Neural-network predictions (not first-principles results).

compound	symmetry	system	functional	heat of solution from its element [eV]
bcc niobium metal	-	dilute Ta impurity	ML-r²SCAN	-0.01
alpha-tantalum metal	-	dilute Ca impurity	ML-r²SCAN	3.01
Au	P63/mmc	dilute Al solute	ML-r²SCAN	-0.83
Re	P63/mmc	dilute Sr solute	ML-r²SCAN	5.72
fcc palladium	-	dilute Ga impurity	ML-r²SCAN	-2.02
bcc germanium	-	dilute Sn impurity	ML-r²SCAN	0.78
Sb (elemental antimony)	R-3m	dilute Si impurity	ML-r2SCAN+rVV10	0.69
Ru (ruthenium metal)	P6<sub>3</sub>/mmc	dilute Sn impurity	ML-r²SCAN	0.83
fcc aluminium	-	dilute Au impurity	ML-r²SCAN	-0.47
Te (tellurium)	Fm-3m	dilute Au impurity	ML-r²SCAN	-0.07
Zr (zirconium)	P6/mmm	dilute Nb impurity	ML-r²SCAN	0.63
bcc thallium metal	-	dilute Sc impurity	ML-r²SCAN	-0.31
Fe (elemental iron)	I4/mmm	dilute La impurity	ML-r²SCAN	3.74
W (wolfram)	Im-3m	dilute Au impurity	ML-r²SCAN	2.01
Sn (elemental tin)	Fd-3m	dilute Zr impurity	ML-r²SCAN	1.67
Ti (titanium)	P6<sub>3</sub>/mmc	dilute Sc impurity	ML-r²SCAN	0.44
bcc indium metal	-	dilute Al impurity	ML-r²SCAN	0.50
Rh	Fm-3m	dilute Sc solute	ML-r²SCAN	-2.36
V (vanadium metal)	Pm-3n	dilute Ca impurity	ML-r²SCAN	3.46
Ca	I41/amd	dilute Se solute	ML-r²SCAN	-2.94
Mn (manganese metal)	P4<sub>1</sub>32	dilute La impurity	ML-r²SCAN	1.91
Pt (platinum)	Fm-3m	dilute V impurity	ML-r²SCAN	-2.62